Estimates, from a fitted model

# ML-estimated band gap [electron volts]; ML-estimated thermal conductivity [W/m·K]; ML-estimated Debye temperature [kelvin]; ML-estimated atomic volume [Å³ per atom]; ML-estimated compression modulus [GPa]
Ca2TbMoO6 1.3, 2.1, 479, 12.98, 137
CsCuTiTe3 0.19, 0.59, 156, 30.4, 26.5
Tl2InGa0.5Cr0.5Te4 (I4/mcm) 0.75, 0.38, 137, 31.4, 23.6
NaBeVO3S 2.4, 2.9, 402, 14.96, 41.9
Co1.23Zn0.77O 1.3, 9, 380, 10.74, 157
Ba2HoPO6 5.8, 2.9, 442, 14.05, 140
Cd3AsBr3 2.1, 0.8, 160, 30.0, 27.6
Ge0.6TePb0.4 0.47, 0.76, 165, 30.0, 33.5